Estimated by a model fitted to DFT

{"compound": "Pnnm NiSb2(101) on I4/mcm Zr2Ni(110)", "method": "ML-r²SCAN+rVV10", "work of separation [J/m²]": 2.9}
{"compound": "HfGeO4(001)–Pb(001) interface", "method": "ML-r²SCAN+rVV10", "remark": "this method failed a lab check: a work of adhesion's change between two substrates", "work of separation [J/m²]": 0.4}
{"compound": "Fd-3m ZnCr2O4(100)/C2/c Li3TaO4(001) interface", "method": "ML-r²SCAN+rVV10", "work of separation [J/m²]": 1.7}
{"compound": "Fm-3m Cu(111)/P-3m1 BaMg2Bi2(0001) interface", "method": "ML-r²SCAN+rVV10", "remark": "this method failed a lab check: work of separation", "work of separation [J/m²]": 1.5}
{"compound": "Cmcm BaZnOS(110)/P4_2/mnm NiF2(100) interface", "method": "ML-r²SCAN+rVV10", "work of separation [J/m²]": 1.1}
{"compound": "Fm-3m DyH2(111)/F-43m YNiBi(110) interface", "method": "ML-r²SCAN+rVV10", "remark": "this method failed a lab check: work of separation", "work of separation [J/m²]": 1.5}
{"compound": "Pnma TiB(210)/Im-3m Na(100) interface", "method": "ML-r²SCAN+rVV10", "work of separation [J/m²]": 1}
{"compound": "MoN(0001)–Na(110) interface", "method": "ML-r²SCAN+rVV10", "remark": "this method has passed no lab check, and failed one on pairs that react", "work of separation [J/m²]": 1.9}
{"compound": "Pm-3m ScRh3(100)/P6_3mc PbI2(0001) interface", "method": "ML-r²SCAN+rVV10", "remark": "this method failed a lab check: work of separation", "work of separation [J/m²]": 1.1}
{"compound": "PtSi(111)–Re(0001) interface", "method": "ML-r²SCAN+rVV10", "remark": "this method has passed no lab check, and failed one on pairs that react", "work of separation [J/m²]": 3.5}
{"compound": "I4/mmm HfH2(112)/Pn-3m Ag2O(100) interface", "method": "ML-r²SCAN+rVV10", "remark": "this method failed a lab check: work of separation", "work of separation [J/m²]": 4}
{"compound": "P-42_1c Pd4S(110)/Fm-3m AcH2(111) interface", "method": "ML-r²SCAN+rVV10", "work of separation [J/m²]": 3}